ML estimates for known or invented materials (not calculations).

Calculations on CaZnHg2F8 in Cmmm (at 300 K) with ML-r²SCAN+U yield an isochoric heat capacity of 2.50 MJ/(m³ K).

With ML-r2SCAN meta-GGA, we obtain for Rb2NbO3F in I4mm (at 300 K) an isochoric heat capacity of 2.05 MJ/(m³ K).

Calculations on RhErBa₃O₆ in R-3c, no. 167 (at 300 K) with ML-r2SCAN meta-GGA yield an isochoric heat capacity of 2.20 MJ/(m³ K).

With ML-r2SCAN meta-GGA, we obtain for Be3Hg3Te4S2 in Pn-3 (at 300 K) an isochoric heat capacity of 1.46 MJ/(m³ K).

Calculations on KRbSrCdI6 in P63mc (at 300 K) with ML-r²SCAN+rVV10 yield an isochoric heat capacity of 0.96 MJ/(m³ K).

With ML-r²SCAN+U, we obtain for CoNbO4 in C2/m (at 300 K) an isochoric heat capacity of 2.54 MJ/(m³ K).

Calculations on ordered In₀.₅Al₀.₅BO₃ in R-3, no. 148 (at 300 K) with ML-r2SCAN meta-GGA yield an isochoric heat capacity of 2.70 MJ/(m³ K).

Calculations on CoAg₂SiS₄ in Pc, no. 7 (at 300 K) with ML-r2SCAN meta-GGA yield an isochoric heat capacity of 1.79 MJ/(m³ K).

With ML-r2SCAN meta-GGA, we obtain for C₉H₁₀HoNO₉ in P-1, no. 2 (at 300 K) an isochoric heat capacity of 1.91 MJ/(m³ K).

With ML-r²SCAN+U, we obtain for Mn₄B₆PoO₁₂ in I-43m, no. 217 (at 300 K) an isochoric heat capacity of 2.30 MJ/(m³ K).

Calculations on In₂C₂O₇ in C2/c, no. 15 (at 300 K) with ML-r2SCAN meta-GGA yield an isochoric heat capacity of 2.29 MJ/(m³ K).

Calculations on Zr₃GeO₈ in I-42m, no. 121 (at 300 K) with ML-r2SCAN meta-GGA yield an isochoric heat capacity of 2.77 MJ/(m³ K).

Calculations on IrMg₂O₄ in C222₁, no. 20 (at 300 K) with ML-r2SCAN meta-GGA yield an isochoric heat capacity of 3.01 MJ/(m³ K).

With ML-r2SCAN meta-GGA, we obtain for CdGaSbS in R3m (at 300 K) an isochoric heat capacity of 1.44 MJ/(m³ K).

Calculations on Mn₂SrCl₆ in P-42₁m, no. 113 (at 300 K) with ML-r²SCAN+U+rVV10 yield an isochoric heat capacity of 1.53 MJ/(m³ K).

Calculations on potassium erbium double tungstate in P2/c, no. 13 (at 300 K) with ML-r2SCAN meta-GGA yield an isochoric heat capacity of 2.34 MJ/(m³ K).

Calculations on InErCu₂O₄ in P-3m1, no. 164 (at 300 K) with ML-r2SCAN meta-GGA yield an isochoric heat capacity of 2.36 MJ/(m³ K).

With ML-r2SCAN meta-GGA, we obtain for Zn2P2O7 in C2 (at 300 K) an isochoric heat capacity of 2.19 MJ/(m³ K).

With ML-r²SCAN+rVV10, we obtain for Sc₃BiS₆ in P2₁/m, no. 11 (at 300 K) an isochoric heat capacity of 1.79 MJ/(m³ K).

Calculations on Ni₄In₃ScK₄F₂₄ in Fddd, no. 70 (at 300 K) with ML-r²SCAN+U yield an isochoric heat capacity of 2.50 MJ/(m³ K).

Calculations on WRb₂O₂F₄ in P-1, no. 2 (at 300 K) with ML-r2SCAN meta-GGA yield an isochoric heat capacity of 2.03 MJ/(m³ K).

Calculations on SnZr₂Mg₃Ca₃Te₅S₄ in P-1, no. 2 (at 300 K) with ML-r2SCAN meta-GGA yield an isochoric heat capacity of 1.48 MJ/(m³ K).

Calculations on Pd₂Rb₂S₃ in Fmmm, no. 69 (at 300 K) with ML-r²SCAN+rVV10 yield an isochoric heat capacity of 1.48 MJ/(m³ K).

With ML-r2SCAN meta-GGA, we obtain for Na12CoCuSi6S17 in P-1 (at 300 K) an isochoric heat capacity of 1.73 MJ/(m³ K).

With ML-r2SCAN meta-GGA, we obtain for LaLiTe₂ in P2₁/c, no. 14 (at 300 K) an isochoric heat capacity of 1.28 MJ/(m³ K).

Calculations on YH17C20Br2 in C2/m (at 300 K) with ML-r²SCAN+rVV10 yield an isochoric heat capacity of 1.52 MJ/(m³ K).

Calculations on In₄ZnP₄S in R3m, no. 160 (at 300 K) with ML-r²SCAN+rVV10 yield an isochoric heat capacity of 1.55 MJ/(m³ K).

Calculations on olivine-type LuNaSiO₄ (at 300 K) with ML-r2SCAN meta-GGA yield an isochoric heat capacity of 2.37 MJ/(m³ K).

With ML-r²SCAN+rVV10, we obtain for Rb2NaAlP2 in Ibam (at 300 K) an isochoric heat capacity of 1.44 MJ/(m³ K).

Calculations on Ba4Ra6Ti5O20 in P21 (at 300 K) with ML-r2SCAN meta-GGA yield an isochoric heat capacity of 2.18 MJ/(m³ K).

With ML-r²SCAN+rVV10, we obtain for ZrNAt in R-3m, no. 166 (at 300 K) an isochoric heat capacity of 1.63 MJ/(m³ K).

With ML-r2SCAN meta-GGA, we obtain for LaLi₂KP₂ in P-3m1, no. 164 (at 300 K) an isochoric heat capacity of 1.67 MJ/(m³ K).